Estimates for ideal, clean interfaces

Ni3N (0001) (P6322)/Bi2SiO5 (100) (Cmc21) stack | ML-estimated r2SCAN+rVV10 (remark: this method failed a lab check: work of separation) | interface separation energy 1.91 J/m^2
Co2Al9 (101) (P21/c)/B6P (0001) (R-3m) stack | ML-estimated r2SCAN+rVV10 (remark: this method failed a lab check: work of separation) | interface separation energy 3.34 J/m^2
Sn (100) (I41/amd)/BaHI (001) (P4/nmm) stack | ML-estimated r2SCAN+rVV10 (remark: this method failed a lab check: work of separation) | interface separation energy 0.25 J/m^2
Ni (001) on rock salt-type TaC (110) | ML-estimated r2SCAN+rVV10 (remark: this method has passed no lab check, and failed one on pairs that react) | work of interfacial separation per unit area 4.76 J/m^2
TaB2 (10-11) (P6/mmm)/In (001) (I4/mmm) stack | ML-estimated r2SCAN+rVV10 | interface separation energy 1.59 J/m^2
Ti2GaC (0001) (P63/mmc)/CdS (0001)A (P63mc) stack | ML-estimated r2SCAN+rVV10 (remark: this method failed a lab check: work of separation) | interface separation energy 3.78 J/m^2
BaTe3 (001) (P-421m)/SiO2 (001) (P41212) stack | ML-estimated r2SCAN+rVV10 | interface separation energy 1.42 J/m^2
Zn (0001) on rock salt-type KCl (110) | ML-estimated r2SCAN+rVV10 (remark: this method failed a lab check: a work of adhesion's change between two substrates) | work of interfacial separation per unit area 0.37 J/m^2
Mo2GaC (0001) (P63/mmc)/Pd16S7 (110) (I-43m) stack | ML-estimated r2SCAN+rVV10 | interface separation energy 3.93 J/m^2
Fm-3m Rb2PtCl6(110) on Fm-3m SrTe(100) | ML-estimated r2SCAN+rVV10 | interface separation energy 0.29 J/m^2
K2Te (111) (Fm-3m)/Ca3VN3 (010) (Cmcm) stack | ML-estimated r2SCAN+rVV10 | interface separation energy 0.45 J/m^2
Pt (110) (Fm-3m)/InF3 (01-12) (R-3c) stack | ML-estimated r2SCAN+rVV10 (remark: this method failed a lab check: work of separation) | interface separation energy 0.86 J/m^2
TaP (103) (I41md)/MgCu2 (110) (Fd-3m) stack | ML-estimated r2SCAN+rVV10 | interface separation energy 2.48 J/m^2
YIr2 (110) (Fd-3m)/HfS3 (001) (P21/m) stack | ML-estimated r2SCAN+rVV10 (remark: this method failed a lab check: work of separation) | interface separation energy 2.21 J/m^2
Fd-3m LaRh2(111) on P2/c InTaO4(010) | ML-estimated r2SCAN+rVV10 (remark: this method failed a lab check: work of separation) | interface separation energy 2.19 J/m^2
Mg3Nb6O11 (11-20) (P-3m1)/SrO (100) (Fm-3m) stack | ML-estimated r2SCAN+rVV10 | interface separation energy 1.24 J/m^2
P63/mcm Zr5Al3C(10-10) on I-42d AgInS2(110) | ML-estimated r2SCAN+rVV10 (remark: this method failed a lab check: work of separation) | interface separation energy 2.29 J/m^2
PdGa (100) (P213)/RbAlF4 (100) (P4/mbm) stack | ML-estimated r2SCAN+rVV10 (remark: this method failed a lab check: work of separation) | interface separation energy 0.36 J/m^2
P63/mmc BaAgP(10-10) on Fm-3m SnF3(100) | ML-estimated r2SCAN+rVV10 | interface separation energy 0.85 J/m^2
Sb2Te2Se (0001) (R-3m)/LaSeF (10-12) (P63/mmc) stack | ML-estimated r2SCAN+rVV10 | interface separation energy 0.4 J/m^2
P41212 TeO2(100) on R-3c TeO3(01-12) | ML-estimated r2SCAN+rVV10 | interface separation energy 0.82 J/m^2
Nb5Se4 (110) (I4/m)/HfO2 (111) (Fm-3m) stack | ML-estimated r2SCAN+rVV10 (remark: this method failed a lab check: work of separation) | interface separation energy 0.84 J/m^2
Hf (0001) on ζ-Fe2N-type W2C (101) | ML-estimated r2SCAN+rVV10 (remark: this method has passed no lab check, and failed one on pairs that react) | work of interfacial separation per unit area 4.77 J/m^2
MgTa2O6 (100) (P42/mnm)/GeTe (11-20) (R3m) stack | ML-estimated r2SCAN+rVV10 | interface separation energy 0.31 J/m^2
Pnma Ru4Si3(001) on Fm-3m BaO(100) | ML-estimated r2SCAN+rVV10 (remark: this method failed a lab check: work of separation) | interface separation energy 1.71 J/m^2
TiC (100) (Fm-3m)/Tc (0001) (P63/mmc) stack | ML-estimated r2SCAN+rVV10 | interface separation energy 3.86 J/m^2
Ag (110) (Fm-3m)/PrPt2 (110) (Fd-3m) stack | ML-estimated r2SCAN+rVV10 | interface separation energy 2.32 J/m^2
Fm-3m Co2MnSn(100) on P4/nmm Ta2Se(001) | ML-estimated r2SCAN+rVV10 | interface separation energy 1.57 J/m^2
In(101) on Al-ended Nb2AlC(0001) (211 MAX structure) | ML-estimated r2SCAN+rVV10 (remark: this method has passed no lab check, and failed one on pairs that react) | work of interfacial separation per unit area 1.8 J/m^2
Nb3Au (110) (Pm-3n)/LaSe (100) (Fm-3m) stack | ML-estimated r2SCAN+rVV10 | interface separation energy 2.02 J/m^2
Gd2BiO2 (001) (I4/mmm)/FeAs2 (101) (Pnnm) stack | ML-estimated r2SCAN+rVV10 (remark: this method failed a lab check: work of separation) | interface separation energy 2.59 J/m^2
P4/mmm TaRu(111) on R-3m MoB2(10-14) | ML-estimated r2SCAN+rVV10 | interface separation energy 4.24 J/m^2